We used a machine-learned model to estimate what the named method would give for every value below; these are not calculations or measurements. Some random noise has been added.

We report the ML-predicted r2SCAN segregation energy per atom (most stable interface position minus a position inside the semiconductor) for the PdGa/Si(110) interface with interstitial Co (remark: an idealized interface) as -1.90 eV.
For a system consisting of WNi4 (relaxed from COD 1523560) on Si(111) with Al substituting for Si at the interface (remark: an idealized interface), the ML-predicted r2SCAN interfacial segregation energy (energy at the preferred interface site, taking the semiconductor interior as zero) is -1.25 eV.
Question: For the Ru interstitial in the interfacial region of Ni3Sb/Si(001) (remark: an idealized interface), what is the segregation energy (energy change on moving the dopant from inside the semiconductor to its most stable interface site) in ML-predicted r2SCAN? Answer: -2.1 eV.
Next is Zr at an interstitial site at the Bi/Si(111) interface (remark: an idealized interface), where ML-predicted r2SCAN puts the best-site segregation energy (interface minus semiconductor interior) at about -1.5 eV.
Result for one O atom in an interstitial position at the junction of Hf and Si(001) (remark: an idealized interface), ML-predicted r2SCAN level, minimum segregation energy (interface minus semiconductor interior, at the most favourable site): -2.5 eV.
In this work, the segregation energy (dopant energy at the best interface site minus that inside the semiconductor) for the ReSi (relaxed from COD 4124670)/Si(111) interface with the Ni interstitial (remark: an idealized interface) at the ML-predicted r2SCAN level is -1.2 eV.
The ML-predicted r2SCAN value of the dopant segregation energy for an extra N atom between lattice sites at the interface of Ge(111) with an overlayer of Mo3Ge (remark: an idealized interface) is -1.61 eV.
Question: For a substitutional Al atom at the interface of HfSn on Si(001) (remark: an idealized interface), what is the best-site segregation energy (interface minus semiconductor interior) in ML-predicted r2SCAN? Answer: -1.3 eV.
For reference, the ML-predicted r2SCAN best-site segregation energy for Ga on the Ge sublattice at the boundary between Ge(110) and a film of Ni2Ge (remark: an idealized interface) is about -0.25 eV.
According to ML-predicted r2SCAN, the segregation energy (minimum dopant energy over interface sites minus its energy within the semiconductor) for Sb on a host lattice site at the interface of Si(111) with an overlayer of Hf5Ge3 (Mn5Si3 type) (remark: an idealized interface) equals -0.6 eV.
The entry for an interface between Pt and Si(111) containing a substitutional Te atom (remark: an idealized interface) records the ML-predicted r2SCAN segregation energy (energy change on moving the dopant from inside the semiconductor to its most stable interface site) as -2.2 eV.
The ML-predicted r2SCAN number for the dopant segregation energy of an extra vanadium atom between lattice sites at the Ge(001) face beneath a layer of GdSi2 (ThSi2 type) (remark: an idealized interface) is about -3.7 eV.
Turning to the Ca (fcc)/Si(110) heterointerface hosting an interstitial Pd atom (remark: an idealized interface), the ML-predicted r2SCAN segregation energy (best interface site versus semiconductor bulk, negative values favour pile-up) amounts to -2.3 eV.
When the Zr_i defect at the plane of contact between Ta2Co and Si(001) (remark: an idealized interface) is treated with ML-predicted r2SCAN, the interfacial segregation energy is -2.8 eV.
If ML-predicted r2SCAN is used for the Cr interstitial at the interface that Ge(001) forms with NiSb (remark: an idealized interface), the resulting segregation energy (negative when the best interface site is more stable than a site inside the semiconductor) is -2.4 eV.
The ML-predicted r2SCAN functional places the best-site segregation energy for a single O interstitial at the interface of Sr on Si(110) (remark: an idealized interface) at -3.06 eV.
